Zn3HgTeS3 (C2/c), Zn migration by the interstitial mechanism, charge: 2, path: the easiest by ML-HSE06 on a learned potential's paths => migration energy ΔE$_m$ 0.56 eV
Zr (P63/mmc), dilute Y solute by ML-r2SCAN => heat of solution ΔH$_{sol}$ from the pure element 0.35 eV